The (0001) surface of CsCaBiCl6 (space group P-31c) was studied in ML-r2SCAN meta-GGA, where its valence band maximum below the vacuum level equals 6.51 eV. The (112) surface of ScAlAs2 (space group P-4m2) was studied in ML-r²SCAN+rVV10, where its valence band maximum below the vacuum level equals 5.28 eV. Within ML-r2SCAN meta-GGA, the (0001) surface of SrCa(CO3)2 (space group P31) is found to have a valence band maximum below the vacuum level of 5.55 eV. Within ML-r2SCAN meta-GGA, the (110) surface of copper(I) chloride (space group F-43m) is found to have a valence band maximum below the vacuum level of 5.17 eV. The (221) surface of Li7I8 (space group C2) was studied in ML-r2SCAN meta-GGA, where its valence band maximum below the vacuum level equals 6.22 eV. Within ML-r2SCAN meta-GGA, the (141) surface of TbCuB5O10 (space group Ibam) (remark: 4f levels left out) is found to have a valence band maximum below the vacuum level of 6.50 eV. The (02-21) surface of Zr(SeO4)2 (space group P3m1) was studied in ML-r2SCAN meta-GGA, where its valence band maximum below the vacuum level equals 8.22 eV. Within ML-r²SCAN+rVV10, the (001) surface of K2CaZn2Se4 (space group C2/m) is found to have a valence band maximum below the vacuum level of 3.11 eV. The (010) surface of NaAgFe2S4 (space group Pc) was studied in ML-r²SCAN+rVV10, where its valence band maximum below the vacuum level equals 5.59 eV. The (110) surface of Ca3BSbN2 (space group Pm-3m) was studied in ML-r²SCAN+rVV10, where its valence band maximum below the vacuum level equals 2.58 eV. The (100) surface of KVOCl4 (space group C2) was studied in ML-r²SCAN+rVV10, where its valence band maximum below the vacuum level equals 7.76 eV. Within ML-DFT (PBEsol), the (100) surface of MgBe5P4 (space group P2/m) is found to have a valence band maximum below the vacuum level of 4.68 eV. The (001) surface of Li5VSi2O8 (space group P21) was studied in ML-r²SCAN+U, where its valence band maximum below the vacuum level equals 3.67 eV. Within ML-r2SCAN meta-GGA, the (10-11) surface of Zn8Al15CrO32 (space group R-3m) is found to have a valence band maximum below the vacuum level of 5.14 eV. Within ML-r2SCAN meta-GGA, the (130) surface of Sr3Co3Mo2N8 (space group P4/m) is found to have a valence band maximum below the vacuum level of 3.28 eV. Within ML-r2SCAN meta-GGA, the (0001) surface of NaTaF2 (space group P-6m2) is found to have a valence band maximum below the vacuum level of 2.58 eV.